Output of a DFT surrogate for real and hypothetical materials (not calculations).

the a-SiO$_2$/a-HfO$_2$ interface with Lu–La oxide interlayer (cation ratio 75:25) was studied in ML-r2SCAN (remark: a learned potential made the glass; this method failed a lab check; the HfO2 is largely crystalline), where its V$_t$ shift equals -0.348 V.

ScSe2O5F (space group P2/c) was studied in ML-r2SCAN+D4, where its enthalpy of formation equals -1.92 eV/atom.

the (111) CaMgZnAs$_2$ surface (space group No. 10) was studied in ML-r2SCAN, where its surface energy per unit area equals 0.55 J/m^2.

K$_2$Se (space group No. 225) was studied in ML-r2SCAN+rVV10, where its hole effective mass m$_h$* equals 8.1 m0.